# Properties predicted by machine learning for known or invented materials

Compound, Space group, System, Functional, Remark, Result
Ag3InGeO5, P21/m, -, ML-r²SCAN, -, predicted band-gap energy 0.43 eV
amorphous La0.9Ca0.1O1.45/GaSb stack, -, -, ML-r2SCAN with hybrid band edges, a learned potential made the glass; this method failed a lab check, ΔE_c (insulator relative to the semiconductor) 2.24 eV
amorphous Si42Al39Zr19 oxide, -, -, ML-r2SCAN+rVV10, a learned potential made the glass, density 3.16 g/cm3
"Cd0.8125Zn0.1875Se/InP0.875As0.125 heterojunction, (001) orientation, at the in-plane lattice constant of InP", -, -, ML-HSE06 with spin–orbit coupling, this method failed a lab check, conduction-band edge of the second layer above that of the first layer 0.17 eV
amorphous Hf86P9Ni5 oxide, -, -, ML-r²SCAN, a learned potential made the glass, total dielectric constant (electronic + ionic) 16.9
amorphous 73SiO2-27TeO2 (mol%), -, -, ML-r2SCAN with HSE06's shift, a learned potential made the glass; this method failed a lab check, predicted Tauc gap energy E_T 4.17 eV
MnFeB4C4, Pnnm, (100) surface, ML-r2SCAN+rVV10, -, surface energy γ 2.44 J/m^2
Sc11Zn4Al9, Cmmm, -, ML-r²SCAN, -, predicted band-gap energy 0.00 eV
SrAl2P2, P63/mmc, -, ML-r²SCAN, -, r2SCAN electronic dielectric constant 8.9
LaLuO3(100) (Pnma)/GaN(11-20) (P63mc), -, -, ML-r2SCAN+rVV10 with HSE06 band edges, -, valence-band edge of the film above that of the substrate -1.29 eV
Sc3As4Ir2Rh2, P3m1, -, ML-r²SCAN, -, predicted band-gap energy 0.00 eV
Sc3As5, Fdd2, -, ML-r²SCAN, -, G 48.0 GPa
CuNi3Ir4O3, C2/m, -, ML-r²SCAN, -, formation energy from the elements -0.31 eV per atom
iridium (Ir), Fm-3m, selenium dissolved at low concentration, ML-r²SCAN, -, solution energy E_sol (elemental solute reference) 2.83 eV
Y3Zr6Fe7Si9Pt12, P2/m, -, ML-r²SCAN, -, formation energy from the elements -0.92 eV per atom
MgBe3C2, P63mc, (10-12) surface, ML-r²SCAN, -, surface energy γ 1.85 J/m^2
Li7Hf14Sn15Ge, P3m1, -, ML-GGA-PBEsol, -, G 50 GPa
Be2SiGeN4, Pmn21, -, ML-r²SCAN, -, "isotopically pure average lattice thermal conductivity at room temperature (r2SCAN, BTE) 93 W/m-K"
LiPb(10-11) (R-3m) on HfZrO4(110) (P-1) [baddeleyite (110)], -, -, ML-r2SCAN+rVV10 with HSE06 band edges, this method failed a lab check, electron Schottky barrier 0.89 eV
"KTaO3/NaSbO3 heterojunction, (001) orientation, at the in-plane lattice constant of KTaO3", -, -, an ML model of a dielectric-dependent hybrid with spin–orbit coupling, this method failed a lab check, valence-band edge of the first layer above that of the second layer 0.35 eV
Nb4AuSnC2, P-6m2, -, ML-r²SCAN, -, plasma energy 3.85 eV
Zn2Si2As3Sb, C2, V_As, ML-DD-RSH-CAM, further charges may be stable, acceptor ionization energy (0/−1) 0.54 eV
Ca12Ga5Sb2Se5, Pnma, -, ML-r²SCAN, -, G 29.7 GPa
YScO4, C2/c, "(11-1) surface, from the bulk band edges", ML-r2SCAN+U, -, IP 5.42 eV
LiLaTe2, R-3m, temperature: 300, ML-r2SCAN+rVV10, -, "isotopically pure average lattice thermal conductivity at room temperature (r2SCAN, BTE) 1.42 W/m-K"
amorphous As36P11Sb8S45, -, -, ML-r2SCAN with HSE06's shift, a learned potential made the glass; this method failed a lab check, predicted Tauc gap energy E_T 1.53 eV
double-layer Ti2PSe2, -, -, ML-r2SCAN+rVV10, this method failed a lab check, energy per unit area required to separate the layers 0.374 J/m^2
Ca7MgSn6O20, P21, V_Sn, ML-r2SCAN with HSE06 band edges, further charges may be stable, (+1/0) donor level above the valence band 1.41 eV
Cs2MgTiCr3Te6, Cm, -, ML-r²SCAN, -, CBM effective mass 1.98 m0
PbMg15Se8S8, Fmm2, (331) surface, ML-r²SCAN, -, IP 5.72 eV
Ca4AuZn3, Pmm2, (111) surface, ML-r²SCAN, -, surface energy γ 0.68 J/m^2
amorphous 95.8SnO2-4.2Al2O3 (mol%), -, -, ML-r2SCAN with HSE06's shift, a learned potential made the glass; this method failed a lab check, predicted Tauc gap energy E_T 2.26 eV